Estimated by a model fitted to DFT

| Formula | Method | Remark | Result |
|---|---|---|---|
| film of CrO2 (110) on YCuO2 (11-22) | ML-estimated r2SCAN+rVV10 | this method failed a lab check: work of separation | interface separation energy 2.01 J/m^2 |
| film of Ni2Ge (001) on Ti (0001) | ML-estimated r2SCAN+rVV10 | - | interface separation energy 4.98 J/m^2 |
| film of Ir (110) on CaTi2O4 (021) | ML-estimated r2SCAN+rVV10 | - | interface separation energy 4.44 J/m^2 |
| film of TiGe2 (010) on TiSe2 (0001) | ML-estimated r2SCAN+rVV10 | - | interface separation energy 0.63 J/m^2 |
| Na (110)/Mo2N (001) (anti-anatase type) | ML-estimated r2SCAN+rVV10 | this method has passed no lab check, and failed one on pairs that react | work of interfacial separation per unit area 1.16 J/m^2 |
| film of Ta2N (0001) on CdBr2 (0001) [4H polytype] | ML-estimated r2SCAN+rVV10 | this method failed a lab check: work of separation | interface separation energy 0.89 J/m^2 |
| film of rhombohedral LaAlO3 (11-20) on Bi2Sn2O7 (110) | ML-estimated r2SCAN+rVV10 | - | interface separation energy 1.06 J/m^2 |
| film of AgInTe2 (110) on MgF2 (110) | ML-estimated r2SCAN+rVV10 | - | interface separation energy 0.48 J/m^2 |
| film of Ir (100) on ScB12 (100) | ML-estimated r2SCAN+rVV10 | - | interface separation energy 5.54 J/m^2 |
| film of CoGe2 (201) on AlB2-type YSi2 (10-11) | ML-estimated r2SCAN+rVV10 | - | interface separation energy 2.03 J/m^2 |
| film of V3B4 (001) on MgAu (100) | ML-estimated r2SCAN+rVV10 | - | interface separation energy 3.05 J/m^2 |
| film of cubic C (110) on Mg2Ge (110) | ML-estimated r2SCAN+rVV10 | - | interface separation energy 2.45 J/m^2 |
| film of SrZnO2 (001) on BaMgF4 (010) | ML-estimated r2SCAN+rVV10 | - | interface separation energy 1.09 J/m^2 |
| P63/mcm Sc5Ge3(10-10) on P4/nmm LaSF(101) | ML-estimated r2SCAN+rVV10 | this method failed a lab check: work of separation | interface separation energy 1.77 J/m^2 |
| film of CaNb2O4 (010) on LaInO3 (110) | ML-estimated r2SCAN+rVV10 | - | interface separation energy 2.05 J/m^2 |
| Cmcm HfGe2(021) on P-6m2 MoC(10-10) | ML-estimated r2SCAN+rVV10 | - | interface separation energy 2.62 J/m^2 |
| P63/mmc WS2(0001) on Pm-3m Ca3PN(110) | ML-estimated r2SCAN+rVV10 | - | interface separation energy 0.7 J/m^2 |
| I4/m Nb5Te4(100) on P41212 SiO2(001) | ML-estimated r2SCAN+rVV10 | this method failed a lab check: work of separation | interface separation energy 1.06 J/m^2 |
| film of ErMg (111) on cubic TaN (100) | ML-estimated r2SCAN+rVV10 | - | interface separation energy 2.56 J/m^2 |
| film of PtSe2 (0001) on Ga (100) | ML-estimated r2SCAN+rVV10 | - | interface separation energy 0.58 J/m^2 |
| film of TiIr3 (100) on La2O2S (01-11) | ML-estimated r2SCAN+rVV10 | this method failed a lab check: work of separation | interface separation energy 1.86 J/m^2 |
| film of Li2AgSb (100) on BAs (100) | ML-estimated r2SCAN+rVV10 | - | interface separation energy 1.25 J/m^2 |
| film of TaN (10-10) (P-6m2) on monoclinic Ga2O3 (100) | ML-estimated r2SCAN+rVV10 | this method failed a lab check: work of separation | interface separation energy 2.3 J/m^2 |
| film of ZrTe5 (021) on AgSbF6 (110) | ML-estimated r2SCAN+rVV10 | this method failed a lab check: work of separation | interface separation energy 0.32 J/m^2 |